1. rhombohedral Mn3PdS8 (space group #166), T = 300 K: ML-r²SCAN+rVV10 median lifetime of heat-carrying phonons 32.1 ps
2. orthorhombic PO(OH) (space group #31), T = 300 K: ML-r²SCAN+U median lifetime of heat-carrying phonons 2.92 ps
3. rhombohedral HfCrSiTeO8 (space group #166), T = 300 K: ML-r2SCAN median lifetime of heat-carrying phonons 16.0 ps
4. tetragonal AcSbO4 (space group #88), T = 300 K: ML-r2SCAN median lifetime of heat-carrying phonons 12.7 ps
5. triclinic MgRhV(PO4)2F2 (space group #2), T = 300 K: ML-r²SCAN+U median lifetime of heat-carrying phonons 7.2 ps
6. tetragonal BaCu4TiO(VO4)4 (space group #90), T = 300 K: ML-r2SCAN median lifetime of heat-carrying phonons 6.9 ps
7. hexagonal Y3BeCrS7 (space group #173), T = 300 K: ML-r2SCAN median lifetime of heat-carrying phonons 10.7 ps
8. orthorhombic PAsO4 (space group #52), T = 300 K: ML-r2SCAN median lifetime of heat-carrying phonons 4.8 ps
9. monoclinic HfSnO4 (space group #13), T = 300 K: ML-r2SCAN median lifetime of heat-carrying phonons 20.3 ps
10. orthorhombic GaPSeS3 (space group #33), T = 300 K: ML-r²SCAN+rVV10 median lifetime of heat-carrying phonons 22.5 ps
11. rhombohedral K2BaNb6Cl18 (space group #148), T = 300 K: ML-r2SCAN median lifetime of heat-carrying phonons 11.0 ps
12. monoclinic ThTiO4 (space group #13), T = 300 K: ML-r2SCAN median lifetime of heat-carrying phonons 9.5 ps
13. Al2Si2O7 (space group P-1), at 300 K: ML-r2SCAN median lifetime of heat-carrying phonons 15.3 ps
14. monoclinic SrZnSi2O6 (space group #15), T = 300 K: ML-r2SCAN median lifetime of heat-carrying phonons 5.5 ps
15. In2Cu(SO4)2(TeO3)2 (space group P-1), at 300 K: ML-r²SCAN+U median lifetime of heat-carrying phonons 7.8 ps
16. tetragonal GaInSb2 (space group #115), T = 300 K: ML-r²SCAN+rVV10 median lifetime of heat-carrying phonons 104 ps
17. monoclinic InV2O5 (space group #15), T = 300 K: ML-r²SCAN+U median lifetime of heat-carrying phonons 3.66 ps
18. monoclinic CaMgC4N12 (space group #15), T = 300 K: ML-r2SCAN median lifetime of heat-carrying phonons 2.90 ps
19. monoclinic europium orthotantalate (EuTaO4) (space group #15), T = 300 K: ML-r2SCAN median lifetime of heat-carrying phonons 8.8 ps
20. monoclinic CsCoF3 (space group #12), T = 300 K: ML-r²SCAN+U median lifetime of heat-carrying phonons 6.2 ps
21. monoclinic CoNiO2 (space group #12), T = 300 K: ML-r²SCAN+U median lifetime of heat-carrying phonons 12.1 ps
22. hexagonal Cd2B2Se3P (space group #194), T = 300 K: ML-r2SCAN median lifetime of heat-carrying phonons 21.4 ps
23. triclinic YIn(AlO3)2 (space group #2), T = 300 K: ML-r2SCAN median lifetime of heat-carrying phonons 13.6 ps
24. tetragonal Lu2NiHRhO6 (space group #129), T = 300 K: ML-r²SCAN+U median lifetime of heat-carrying phonons 11.7 ps
25. orthorhombic MgCaZnAsP (space group #36), T = 300 K: ML-r2SCAN median lifetime of heat-carrying phonons 11.7 ps
26. triclinic Ba4Ru4O11 (space group #1), T = 300 K: ML-r2SCAN median lifetime of heat-carrying phonons 4.6 ps
27. NaAsTeO6 (space group I-4m2), at 300 K: ML-r2SCAN median lifetime of heat-carrying phonons 8.5 ps
28. NZP-type CaHf4(PO4)6, T = 300 K: ML-r2SCAN median lifetime of heat-carrying phonons 2.35 ps
29. rhombohedral Ba7Pb(BO3)6 (space group #146), T = 300 K: ML-r2SCAN median lifetime of heat-carrying phonons 7.2 ps
30. monoclinic neodymium oxytungstate (Nd2WO6) (space group #15), T = 300 K: ML-r2SCAN median lifetime of heat-carrying phonons 10.6 ps
31. rhombohedral Ba7Ti(BO3)6 (space group #148), T = 300 K: ML-r2SCAN median lifetime of heat-carrying phonons 6.9 ps
32. GaCrTe3 (space group Pnma), at 300 K: ML-r2SCAN median lifetime of heat-carrying phonons 48 ps